Estimated by a model fitted to DFT

Crystal  Symmetry  Case  Theory  Remark  Result
diamond (carbon)  -  complex formed by a substitutional vanadium atom and interstitial Cl  ML-estimated HSE06  -  binding energy (positive if they attract) (Fermi level at the valence band's top) 0.41 eV
fluorite ceria  -  complex of germanium substituting for cerium and the chromium interstitial  ML-estimated HSE06  -  binding energy (positive if they attract) (Ge_Ce(-2) + Cr_i(+1) → Ge_Ce–Cr_i(-1)) 1.38 eV
elemental silicon (Si)  -  Ag–Mn complex (Ag_Si–Mnᵢ)  ML-estimated HSE06  shallow levels aren't counted  transition level above valence band (0/-1) 0.97 eV
hafnium dioxide (HfO₂)  #29  vacancy–Li complex (V_Hf–Liᵢ)  estimated HSE06  -  binding energy (positive if they attract) (v_Hf(-4) + Li_i(+1) → v_Hf–Li_i(-3)) 3 eV